Approximate values: calculated results with some random noise added.

The approximate HSE06 functional places the binding energy (neutral pair from neutral constituents, positive = bound) for the (B_Mg + V_Mg) complex in B1 magnesium oxide at about 6.27 eV.
Approximate HSE06 puts the binding energy (neutral pair from neutral constituents, positive = bound) for the (Ca_Ga + P_N) complex in wurtzite gallium nitride (P63mc) (remark: Ca_Ga–P_N can rearrange into a lower defect) at 0.01 eV.
Based on approximate HSE06, the (2+/1+) CTL below the CBM for the (Ca_Hf + H_i) complex in monoclinic hafnium oxide (P21/c) (remark: the host may rearrange around Ca_Hf–H_i(+2); the host may rearrange around Ca_Hf–H_i(+1)) is estimated at 5.13 eV.
The predicted partitioning energy (bulk Si0.5Ge0.5 minus bulk Ge) for the Si0.5Ge0.5/Ge(001) heterojunction with an interfacial Ge or Si atom replaced by Te (2D concentration of 1.55×10¹⁴ atoms per cm²) (remark: the alloy is an ordered stand-in), using approximate HSE06, is about -0.4 eV.
Evaluating the ΔG_seg at grain boundaries for Na-doped Ru at 800 K with approximate r²SCAN gives -1.30 eV.
Method: approximate r²SCAN; property: shift in band alignment of Al0.5Ga0.5As with respect to GaAs; structure: antimony occupying the arsenic site at the boundary between the Al0.5Ga0.5As layer and the underlying GaAs(001) (2D concentration of 0.78×10¹⁴ atoms per cm²); value: 0.0 eV.
The ΔE_seg (In0.5Al0.5As bulk → interface) for the Zn-on-Al or Zn-on-In substitutional defect at the interface of In0.5Al0.5As on (001) InP (2D concentration of 1.43×10¹⁴ atoms per cm²), according to approximate HSE06, is about -0.04 eV.
Q: What is the approximate r²SCAN metastable (1-/2-) CTL above the VBM for an O_i center in cubic indium oxide? A: about 1.2 eV.
Density functional theory with approximate r2SCAN (VASP, unrelaxed) puts the E_seg (bulk → site) for the P-doped a-Ti0.50(Si,Ge)0.50/Si0.5Ge0.5 contact (wide sample 10, dopant on Si site 1 in plane 3, coordination: 1 Ge + 3 Si) at about -0.73 eV.
Q: What is the approximate r2SCAN (VASP, relaxed, k points: 4, spin orbit: False) E_seg (bulk → site) for the As-on-Ge defect in atomic layer 5 (site 3, next to 2 Ge and 2 Si atoms) of the Si0.5Ge0.5/amorphous Ti0.50(Si,Ge)0.50 junction, sample 22? A: -0.13 eV.
The predicted E_seg (bulk → site) for the Ga-doped a-Ti0.62(Si,Ge)0.38/Si0.5Ge0.5 interface (sample 3, dopant on Si site 1 in layer 1, coordination 3 Ti + 2 Ge + 1 Si), using approximate r2SCAN (VASP, relaxed, k points: 4), is about -0.59 eV.
Based on approximate r2SCAN+rVV10 with HSE06 band edges, the conduction band step from the bottom layer to the top layer for SiH/ZrS3 bilayer is estimated at about 1.8 eV.
At the approximate r2SCAN+rVV10 with HSE06 band edges level, the valence band step from the substrate to the film for a zircon-type HfSiO4(101)/cubic K2O(110) heterostructure is -2.17 eV.
